Calculated results with some random noise added

With approximate HSE, we obtain for F on O's site next to a vacancy of Si in α-quartz SiO2 (P3221) a binding energy (positive if they attract) (F_O(+1) + v_Si(0) → F_O–v_Si(+1)) of 2.91 eV.
With approximate HSE, we obtain for Sc on Ga's site next to a vacancy of N in wurtzite GaN (P63mc) a binding energy (positive if they attract) (Sc_Ga(0) + v_N(+2) → Sc_Ga–v_N(+2)) of -0.2 eV.
With approximate HSE, we obtain for a nearest-neighbor V_O–Nb_Hf pair in monoclinic hafnium dioxide (P2_1/c) a binding energy (positive if they attract) (Nb_Hf(+1) + v_O(+2) → Nb_Hf–v_O(+3)) of -0.73 eV.
Calculations on a nearest-neighbor Au_Si–Al_Si pair in diamond cubic silicon with approximate HSE yield a binding energy (positive if they attract) (Al_Si(-1) + Au_Si(-1) → Al_Si–Au_Si(-2)) of 0.76 eV.
With approximate HSE, we obtain for a nearest-neighbor Mg_C–Mg_C pair in diamond (carbon) a binding energy (positive if they attract) (between neutral defects) of 2.5 eV.
With approximate HSE, we obtain for Al on Zr's site next to C on O's site in monoclinic ZrO2 (P21/c) a binding energy (positive if they attract) (Al_Zr(-1) + C_O(-2) → Al_Zr–C_O(-3)) of -0.23 eV.